These calculated values have been blurred a little, so none is exact

monoclinic HfO$_{2}$ (No. 14), sulfur-scandium pair ($\mathrm{S_{O}}$–$\mathrm{Sc_{Hf}}$)
functional: approximate HSE06
remark: the host may rearrange around S_O–Sc_Hf(+7); S_O–Sc_Hf(+7) may not be converged; S_O(+8) may not be converged; the host may rearrange around Sc_Hf(+1); a level of S_O–Sc_Hf may be missing
E$_{bind}$ (Fermi level at the host's own trapped hole's level, positive means attraction): 1.97 eV

zircon-type HfSiO$_{4}$ (No. 141), $\mathrm{Zn_{i}}$ migration, doubly positive
functional: approximate r2SCAN
migration energy along [0 0 1]: 0.46 eV

bixbyite In2O3 (Ia-3), Ti on In's site next to Zn on In's site
functional: approximate HSE06
E$_{bind}$ ($\mathrm{Ti_{In}}^{•}$ + $\mathrm{Zn_{In}}$′ → ($\mathrm{Ti_{In}}$–$\mathrm{Zn_{In}}$)$^{×}$, positive means attraction): 0.59 eV

InGaZnO$_{4}$ (No. 10), hydrogen-oxygen pair ($\mathrm{H_{i}}$–$\mathrm{O_{i}}$), an ordered alloy
functional: approximate HSE06
(1+/1-) CTL above the VBM: 1.9 eV

hexagonal La$_{2}$O$_{3}$ (No. 164), nitrogen-strontium pair ($\mathrm{N_{O}}$–$\mathrm{Sr_{La}}$)
functional: approximate HSE06
E$_{bind}$ (Fermi energy at mid-gap, positive means attraction): -0.16 eV

BeO (P63mc), Ni migration by the vacancy mechanism, wurtzite, on Be's site, paired with a vacancy of Be, charge -2, unpaired electrons: 2
functional: approximate r2SCAN
migration energy barrier E$_{m}$ parallel to the (0 0 1) plane: 1.48 eV

monoclinic ZrO$_{2}$ (No. 14), indium–vacancy pair moving on the zirconium sublattice, net charge -5
functional: approximate r2SCAN
remark: The guest and the vacancy have formal charges of one sign, so they may repel, and be kept together only by the definition
migration energy along [0 0 1]: 2.13 eV

β-Si$_{3}$N$_{4}$, hafnium-hafnium pair ($\mathrm{Hf_{Si}}$–$\mathrm{Hf_{Si}}$)
functional: approximate HSE06
E$_{bind}$ ($\mathrm{Hf_{Si}}$′ + $\mathrm{Hf_{Si}}$′ → ($\mathrm{Hf_{Si}}$–$\mathrm{Hf_{Si}}$)′′, positive means attraction): 0.08 eV

rutile GeO$_{2}$ (No. 136), titanium–vacancy pair moving on the germanium sublattice, net charge -4
functional: approximate r2SCAN
migration energy along [0 0 1]: 2.84 eV

Si, arsenic-vacancy pair ($\mathrm{As_{Si}}$–$\mathrm{V_{Si}}$)
functional: approximate HSE06
E$_{bind}$ (Fermi energy at the valence band edge, positive means attraction): 0.63 eV

2H-WSe$_{2}$, oxygen-hydrogen pair ($\mathrm{O_{Se}}$–$\mathrm{H_{i}}$)
functional: approximate HSE06
E$_{bind}$ ($\mathrm{O_{Se}}^{×}$ + $\mathrm{H_{i}}^{×}$ → ($\mathrm{O_{Se}}$–$\mathrm{H_{i}}$)$^{×}$, positive means attraction): 0.39 eV

monoclinic Ga$_{2}$O$_{3}$, molybdenum incorporated on the gallium sublattice
functional: approximate HSE06
(1+/0) CTL above the VBM: 2.87 eV